These calculated values have been blurred a little, so none is exact

| Crystal | Space group | System | Functional | Remark | Result |
|---|---|---|---|---|---|
| 4H-SiC | - | arsenic on the silicon site beside an aluminum atom occupying a silicon site | approximate HSE06 | - | binding energy (positive if they attract) (Fermi level at mid-gap) 0.05 eV |
| monoclinic HfO2 | - | Lu in place of one Hf atom next to substitutional W on the Hf sublattice | approximate HSE06 | - | neutral-state association energy 3.4 eV |
| BN | F-43m | Mg_B substitutional defect as a nearest neighbour of the C_N substitutional defect | approximate HSE06 | - | fixed-charge binding energy (q = -2) -2.48 eV |
| alpha-GaN | - | As on N's site next to B on Ga's site | approximate HSE06 | As_N–B_Ga(+4) may not be converged | complex binding energy for total charge +4 1.86 eV |
| alpha-Al2O3 | R-3c | Ca_Al-Zr_Al pair | approximate HSE06 | - | complex binding energy for total charge -2 0.19 eV |